Machine-learning estimates for materials that may not exist.

| crystal | symmetry | system | functional | median v_g (heat carriers) [km s⁻¹] |
|---|---|---|---|---|
| rhombohedral SrCa2V2O8 | R-3, No. 148 | evaluated at temperature T = 300 K | ML-r2SCAN | 2.4 |
| monoclinic YInS3 | P2_1/c, No. 14 | evaluated at temperature T = 300 K | ML-r2SCAN | 2.0 |
| monoclinic Sr9Ca6Mg4P14 | P2, No. 3 | evaluated at temperature T = 300 K | ML-r2SCAN+rVV10 | 2.9 |
| orthorhombic Ac3InO6 | Cmc2_1, No. 36 | evaluated at temperature T = 300 K | ML-r2SCAN | 2.1 |
| Zn8In3Ga5O20 | R3m | at 300 K | ML-r2SCAN | 2.9 |
| monoclinic RbCaHgCl5 | C2/c, No. 15 | evaluated at temperature T = 300 K | ML-r2SCAN+rVV10 | 1.4 |
| trigonal RbPtIO6 | P312, No. 149 | evaluated at temperature T = 300 K | ML-r2SCAN | 2.3 |
| CaMgO2 | Pna21 | at 300 K | ML-r2SCAN | 3.7 |
| SrPd(BO3)2 | P21 | at 300 K | ML-r2SCAN | 3.1 |
| monoclinic SrLaMnTaO6 | Pc, No. 7 | evaluated at temperature T = 300 K | ML-r2SCAN+U | 2.8 |
| Sm3MnBS7 | C2221 | at 300 K | ML-r2SCAN | 2.5 |
| rhombohedral ScNpO3 | R3c, No. 161 | evaluated at temperature T = 300 K | ML-r2SCAN | 2.6 |
| AmPdSbO6 | P312 | at 300 K | ML-r2SCAN | 2.6 |
| triclinic Sr2InSe4 | P-1, No. 2 | evaluated at temperature T = 300 K | ML-r2SCAN+rVV10 | 1.7 |
| Cs2NaAs | P63/mmc | at 300 K | ML-r2SCAN+rVV10 | 1.3 |
| monoclinic Ba2SrGaAsP2 | Cm, No. 8 | evaluated at temperature T = 300 K | ML-r2SCAN+rVV10 | 2.0 |
| rhombohedral BaGdMg4SbO5 | R-3m, No. 166 | evaluated at temperature T = 300 K | ML-r2SCAN | 2.7 |
| triclinic GaPSe3S | P1, No. 1 | evaluated at temperature T = 300 K | ML-r2SCAN+rVV10 | 2.0 |
| triclinic GdPS4 | P-1, No. 2 | evaluated at temperature T = 300 K | ML-r2SCAN+rVV10 | 2.1 |
| monoclinic SrCr3Ga2O14 | P2_1, No. 4 | evaluated at temperature T = 300 K | ML-r2SCAN+U | 2.1 |
| orthorhombic CsNaReH9 | Pnma, No. 62 | evaluated at temperature T = 300 K | ML-r2SCAN | 1.5 |
| orthorhombic LaThNb2PdRhS12 | Pmn2_1, No. 31 | evaluated at temperature T = 300 K | ML-r2SCAN | 2.1 |
| hexagonal Sm3FeGaS7 | P6_3, No. 173 | evaluated at temperature T = 300 K | ML-r2SCAN | 2.2 |
| hexagonal TeAs4Pt2S7 | P6_3/m, No. 176 | evaluated at temperature T = 300 K | ML-r2SCAN | 1.6 |
| K3SbOTe3 | P21 | at 300 K | ML-r2SCAN+rVV10 | 1.3 |
| Ca2BCrO5 | Pnma | at 300 K | ML-r2SCAN+U | 4.1 |
| monoclinic BaNi(SeO4)2 | C2/m, No. 12 | evaluated at temperature T = 300 K | ML-r2SCAN+U | 2.1 |
| tetragonal AgGaGeO4 | I-4, No. 82 | evaluated at temperature T = 300 K | ML-r2SCAN+rVV10 | 1.9 |
| monoclinic SbGaDy2S6 | P2_1/m, No. 11 | evaluated at temperature T = 300 K | ML-r2SCAN | 1.9 |
| orthorhombic Ba3CdTe4 | Cmmm, No. 65 | evaluated at temperature T = 300 K | ML-r2SCAN+rVV10 | 1.5 |
| trigonal NiTaAsO6 | P-31c, No. 163 | evaluated at temperature T = 300 K | ML-r2SCAN+U | 3.0 |
| orthorhombic Ho2GeO4Se | Pbcm, No. 57 | evaluated at temperature T = 300 K | ML-r2SCAN | 2.3 |